# Machine-learning estimates for known or invented materials

At the ML-r2SCAN level, a stack with a mixed oxide of titanium (75%) and ytterbium (25%) between amorphous SiO₂ and amorphous HfO₂ (remark: a learned potential made the glass; this method failed a lab check; the HfO2 is largely crystalline) shows a change in threshold voltage of -0.07 V.
At the ML-r2SCAN with hybrid band edges level, amorphous Al0.8Ge0.2O1.6 on Si (remark: a learned potential made the glass; this method failed a lab check) shows a conduction band offset (Al₀.₈Ge₀.₂O₁.₆ minus Si) of 1.1 eV.
At the ML-HSE06 level, Ag₂GeS₃ in Pnnm shows an optical permittivity ε_opt of 6.0.
At the ML-r2SCAN level, Hf₄ThMg₂Co₉ in P2₁/c shows a free-carrier plasma frequency of 1.8 eV.
According to ML-r2SCAN, amorphous As39Ge23Se38 (remark: a learned potential made the glass) has a total dielectric constant (electronic + ionic) of 13.
According to ML-r2SCAN, a stack with a mixed oxide of dysprosium (50%) and rubidium (50%) between amorphous SiO₂ and amorphous HfO₂ (remark: a learned potential made the glass; this method failed a lab check; the HfO2 is largely crystalline) has a change in threshold voltage of -1.20 V.
According to ML-r2SCAN, SrLaYO₄ in Pnma has a K0 of 114 GPa.
According to ML-HSE06, a Li substitutional on Ca (Li_Ca) in CaSiO₃ in P1̄ (remark: further charges may be stable) has an ε(0/-1) − Ev of 1.0 eV.
According to ML-r2SCAN, Y₂Hf₉Mo₇N₂₄ in I4̄2m has a shear modulus of 144 GPa.
At the ML-r2SCAN level, GdMnB₄ in Pbam shows a shear modulus of 190 GPa.
At the ML-r2SCAN with HSE06 band edges level, a N substitutional on O (N_O) in Ba₂Sc₂(B₂O₅)(BO₃)₂ in C2/c (remark: further charges may be stable) shows an ε(0/-1) − Ev of 2.1 eV.
At the ML-r2SCAN with HSE06 band edges level, Hf3Ge2 on CdSe(0001) (remark: this method failed a lab check) shows a φBn of -0.5 eV.